In place of calculations or measurements, all entries below give a machine-learned model's estimate of what the named method would yield. Some random noise has been added.

[ML-r2SCAN] The interfacial segregation energy for a single Bi atom replacing Si at the interface of Si(111) with an overlayer of PdH (remark: an idealized interface) is -1.1 eV.
The table lists the ML-HSE06 binding energy (positive if they attract) (between neutral defects) for a pair made of interstitial Mn and a substitutional Au atom in α-germanium as 1.24 eV.
The value we adopt for the ML-HSE06 interstitial trapping energy of an interstitial Na atom added to a vacant site bordered by one Bi in substitutional positions in germanium (Ge) (remark: all defects neutral) is 1.2 eV.
Using ML-r2SCAN, we find that the best-site segregation energy for one Fe atom in an interstitial position at the interface that Si(110) forms with TaNi2Ga (relaxed from COD 1522471) (remark: an idealized interface) is -1.76 eV.
System: a defect pair of zinc in an interstitial position and carbon in an interstitial position in zinc-blende gallium monoarsenide; functional: ML-HSE06; E_bind (neutral defects, isolated defects minus complex): 1.66 eV.
As for the Mo(110)-on-orthorhombic perovskite-type LaScO3(010) interface carrying C impurities at 4.6e14 cm⁻² (remark: this method failed a lab check: a work of adhesion's change between two substrates), the relaxed separation energy per unit area with ML-r2SCAN+rVV10 comes out at about 1.48 J m-2.
In this work, the neutral binding energy (referenced to the two isolated neutral defects, positive if pairing is favoured) for substitutional Pt on the Mo site immediately neighbouring the Br-on-Se substitution in single-layer MoSe2 at the ML-HSE06 level is about 2.1 eV.
The ML-HSE06 data give the neutral binding energy (referenced to the two isolated neutral defects, positive if pairing is favoured) for the Al adatom and the W-on-Mo substitution on neighbouring sites in single-layer MoS2 as 1.6 eV.
The table lists the ML-r2SCAN bulk-to-interface segregation energy for the Mo interstitial where Pb meets Si(100) (remark: an idealized interface) as -0.8 eV.
